Surrogate-model predictions

Task: estimate the ML-HSE06 result for migration of the Re_{Si}–V_{Si} pair in 4H-SiC (1- charge state).
Answer: migration barrier 4.33 eV

Q: What does ML-estimated HSE06 give for gallium diffusing interstitially in rutile GeO2 (1+ charge state)?
A: The migration barrier is 0.59 eV.

Q: What does estimated HSE06 give for migration of the Nb_{Ga}–V_{Ga} pair in zinc-blende GaSb (2+ charge state)?
A: The migration barrier is 1.96 eV.

Task: estimate the ML-predicted r2SCAN result for iodine diffusing interstitially in fluorite-type CaF2 (1+ charge state).
Answer: migration barrier 1.14 eV

Task: estimate the ML-r2SCAN result for Re migration by the vacancy mechanism in SnO2 (P42/mnm) (rutile, on Sn's site, paired with a vacancy of Sn, charge -2).
Answer: migration barrier 3.79 eV